crystal, symmetry, case, theory, remark, result
Y3Sc9In4Se24, I-4, -, ML-r²SCAN and r²SCAN+rVV10, -, total (electronic + ionic) dielectric constant 21.7
Cu2HgGeTe4(1 0 0), I-4, -, ML-RPBE, -, OH adsorption energy (RPBE) 0.30 eV
KGa7BiS9, Pbam, absolute temperature 300 K, ML-r²SCAN+rVV10, -, monoisotopic lattice thermal conductivity 2.04 W m⁻¹ K⁻¹
amorphous In8Ge9Se83, -, -, ML-r²SCAN+rVV10, a learned potential made the glass, density 4.48 g/cm³
Ge0.875Sn0.125/MgS0.125Se0.75Te0.125 on Si0.71875Ge0.28125(001), -, -, ML-HSE06 + spin-orbit coupling, this method failed a lab check, valence band offset (Ge0.875Sn0.125 relative to MgS0.125Se0.75Te0.125) 2.06 eV
LaGa2–GaAs(001) interface, -, -, ML-r2SCAN, -, energy per unit interface area 0.08 J m⁻²
AlN/In0.25Al0.375Ga0.375N interface on In0.125Ga0.875N(0001), -, -, ML-HSE06 + spin-orbit coupling, this method failed a lab check, valence band offset (AlN relative to In0.25Al0.375Ga0.375N) -0.36 eV
HfSi on AlN(000-1), -, -, ML-r²SCAN with HSE06 band edges, this method failed a lab check, φ_Bn 2.23 eV
HfAg2GeB2O8, P-1, -, ML-r²SCAN+rVV10, -, electron band mass 0.51 m0
Mn4Ni3As4, P-43m, -, ML-r2SCAN, -, bulk modulus B_0 106 GPa
Ba8As5F, I-4, H_i, ML-HSE06, further charges may be stable, transition level ε(+1/0) measured from the VBM 0.92 eV
AlPS4, P-42c, As on S's site, ML-HSE06, further charges may be stable, transition level ε(+1/0) measured from the VBM 0.93 eV
Ca4Sc2TeCO8, Cmc21, -, ML-r2SCAN, -, predicted VBM–CBM gap 2.96 eV
Mn2Ni6GaGe(0001), R-3m, -, ML-r2SCAN, -, E_vac − E_F 4.66 eV
RaDyInAg2GeO7, P-3m1, "(11-20) surface, from the bulk band edges", ML-r2SCAN, 4f levels left out, VBM depth below vacuum 5.38 eV
amorphous Si56Hf27C17 oxynitride with 24% N, -, -, ML-r²SCAN with HSE06's shift, a learned potential made the glass; this method failed a lab check, predicted Tauc optical gap 4.52 eV
Al0.1875Ga0.8125As0.75P0.25/GaAs0.8125Sb0.1875 interface on GaAs(001), -, -, ML-HSE06 + spin-orbit coupling, this method failed a lab check, conduction band offset (GaAs0.8125Sb0.1875 relative to Al0.1875Ga0.8125As0.75P0.25) -0.26 eV
Al, -, dilute limit of Ge doping, ML-r2SCAN, -, solution energy relative to the elemental solute 0.68 eV
P2O5, C2, (110) surface, ML-r²SCAN+rVV10, -, surface energy 0.70 J m⁻²
α-Ta, -, dilute limit of Sb doping, ML-r2SCAN, -, solution energy relative to the elemental solute -0.46 eV
K2Mg(TeO3)2·4H2O(1 0 0), P21/c, from the bulk band edges, ML-r²SCAN+rVV10, -, VBM depth below vacuum 5.91 eV
Zn3Sn2Te5, Cm, -, ML-r²SCAN+rVV10, without LO-TO splitting, highest phonon wavenumber at q = 0 (without LO–TO splitting) 176 cm⁻¹
Zn0.5Cd0.5Se/In0.3125Al0.125Ga0.5625As interface on InP(001), -, -, ML-HSE06 + spin-orbit coupling, this method failed a lab check, valence band offset (Zn0.5Cd0.5Se relative to In0.3125Al0.125Ga0.5625As) -0.85 eV
Zn(0001)/CoSi2(110) interface, -, -, ML-r²SCAN+rVV10, this method failed a lab check, interface separation energy 2.02 J m⁻²
Si0.75Ge0.25/Si0.625Ge0.375 interface on Ge(001), -, -, ML-HSE06 + spin-orbit coupling, this method failed a lab check, conduction band offset (Si0.625Ge0.375 relative to Si0.75Ge0.25) 0.12 eV
NaLi2Ca4As3Se4S, C2, -, ML-r²SCAN+rVV10, -, bulk modulus B_0 43.1 GPa
LiCa(1 1 1), Pm-3m, -, ML-r2SCAN, -, E_vac − E_F 2.87 eV
B3PC3(0 1 0), Cmcm, from the bulk band edges, ML-r2SCAN, -, VBM depth below vacuum 5.08 eV
Pr4CuS3, R-3m, -, ML-LDA, -, shear modulus 37.4 GPa
SrHf4O4(SO4)2(OH)2·2H2O, C2/c, -, ML-HSE06, -, predicted VBM–CBM gap 6.26 eV
R-3 ZnPdF6(01-12) on P21/c TaON(100), -, -, ML-r²SCAN+rVV10 with HSE06 band edges, -, valence band offset (ZnPdF6 relative to TaON) -2.12 eV
"Mo3Ti/Al2O3, with 4.5 O/nm² at the interface", -, -, ML-r2SCAN, a learned potential made the glass, work per unit area to separate the interface without relaxation 2.30 J m⁻²